Estimates for ideal, clean interfaces

With surrogate r²SCAN+rVV10, we obtain for the tetragonal YSi2(001)/tetragonal Ir3Si(001) interface a W_sep of 4.68 J/m^2.
Calculations on Sb(0001)/Si-terminated RuSi(111) (caesium chloride type) with surrogate r²SCAN+rVV10 (remark: this method has passed no lab check, and failed one on pairs that react) yield a W_sep of 0.83 J/m^2.
With surrogate r²SCAN+rVV10, we obtain for the cubic TaIr3(110)/cubic ZrN(100) interface a W_sep of 3.48 J/m^2.
With surrogate r²SCAN+rVV10, we obtain for the Co2Si-type Ni2Ge(001)/orthorhombic SrCaSn(100) interface (remark: this method failed a lab check: work of separation) a W_sep of 1.89 J/m^2.